Q: What does ML-r²SCAN give for Sr5Si2N6 (space group P212121)?
A: The electron band mass is 0.4 mₑ.

Task: estimate the ML-r2SCAN+rVV10 result for Te0.42Sb0.33Ge0.25 glass (remark: a learned potential made the glass).
Answer: formation energy per atom 0.1 eV per atom

Task: estimate the ML-r2SCAN+rVV10 with HSE06 band edges result for Ia-3 Y2O3(110) on R-3 CaPdF6(01-12).
Answer: ΔEv (Y2O3 relative to CaPdF6) 2.2 eV

Task: estimate the ML-r²SCAN result for the (201) surface plane of Pd-Mo compound Pd7Mo5 (space group Cmmm).
Answer: surface formation energy 2.1 J/m^2

Task: estimate the ML-r2SCAN+rVV10 with HSE06 band edges result for the scheelite-structured BaWO4 (001)/Ag (001) interface.
Answer: φBn 1.9 eV

Task: estimate the ML-r2SCAN+D3 result for Sb0.63Ge0.27S0.1 glass (remark: a learned potential made the glass).
Answer: estimated band gap (tail states excluded) 1.0 eV

Task: estimate the ML-r²SCAN result for Sc3Al5Zn6Se15S2 (space group R3m).
Answer: ion-clamped dielectric constant (r²SCAN) 6.9

Q: What does ML-r²SCAN give for the (110) surface of MgNiSnO4 (space group P4122)?
A: The adsorption energy E_ads of O at the r2SCAN level is 2.5 eV.

Task: estimate the ML-r2SCAN+rVV10 result for Cmcm DyCl3(010) on C2/m AlNbO4(20-1) (remark: this method failed a lab check).
Answer: W_sep 0.2 J/m^2

Task: estimate the ML-r2SCAN+rVV10 result for Hf0.6B0.4O1.8 glass (remark: a learned potential made the glass).
Answer: formation energy per atom -3.3 eV per atom

Task: estimate the ML-r²SCAN result for sodium silver gold telluride (Na3AgAu2Te4) (space group Cm).
Answer: G 8 GPa

Task: estimate the ML-r²SCAN result for amorphous SiO2/HfO2 with an oxide layer of 75% Al and 25% Mo (remark: a learned potential made the glass; this method failed a lab check; the HfO2 is largely crystalline).
Answer: Vt shift 0.13 V

Q: What does ML-r²SCAN give for Nb2ZnAsO6 (space group Amm2)?
A: The bulk modulus B is 123 GPa.

Task: estimate the ML-r2SCAN+rVV10 result for Fr2SrCdAt6 (space group P21/c).
Answer: electron band mass 0.25 mₑ

Task: estimate the ML-r2SCAN with HSE06 band edges result for interstitial O in Hf2WO4(PO4)2 (space group Pbcn) (remark: further charges may be stable).
Answer: (0/−) thermodynamic transition level above the valence band edge 2.7 eV

Q: What does ML-r2SCAN with HSE06 band edges give for a S_Sr center in strontium zinc sulfide (SrZn15S16) (space group Pc) (optimal growth conditions for forming the defect) (remark: further charges may be stable)?
A: The formation energy ΔEf with the Fermi level at the center of the bandgap is 1.5 eV.

Q: What does ML-r²SCAN give for Hf5V2ZnCrNi4Ru (space group Pmm2)?
A: The formation energy per atom is -0.3 eV per atom.

Q: What does ML-r2SCAN with hybrid band edges give for an amorphous Ta0.7La0.3O2.2/GaSb stack (remark: a learned potential made the glass; this method failed a lab check)?
A: The conduction band offset (barrier for electrons) is 1.7 eV.

Q: What does an ML model of a dielectric-dependent hybrid with spin–orbit coupling give for β-Al0.25In0.5Ga1.25O3/β-In0.25Ga1.75O3 on β-AlGaO3(001) (remark: this method failed a lab check)?
A: The ΔEc (β-In0.25Ga1.75O3 relative to β-Al0.25In0.5Ga1.25O3) is 0.1 eV.

Q: What does ML-r²SCAN give for magnesium dysprosium tin sulfide (MgDySnS4) (space group Imma)?
A: The formation energy per atom is -1.4 eV per atom.

Q: What does ML-r2SCAN+rVV10 with HSE06 band edges give for a Zr (0001) contact to ML Bi2Te3 (remark: this method failed a lab check)?
A: The φBn is -0.6 eV.

Q: What does ML-GGA-PBEsol give for Nb2VSe6S3 (space group P21/m)?
A: The bulk modulus B is 34 GPa.

Q: What does ML-r²SCAN give for the (110) surface plane of indium gold antimonide (InAuSb) (space group F-43m)?
A: The adsorption energy E_ads of H at the r2SCAN level is 0.1 eV.

Q: What does ML-HSE06 with spin–orbit coupling give for an In0.375Al0.1875Ga0.4375N/Ga0.25Al0.75N heterostructure on a (0001) GaN substrate (remark: this method failed a lab check)?
A: The ΔEv (In0.375Al0.1875Ga0.4375N relative to Al0.75Ga0.25N) is 0.7 eV.